Formula	Space group	Functional	B_0 [GPa]
ZnCuNi3O8 (zinc copper nickel oxide)	C2/m	ML-r²SCAN+U	128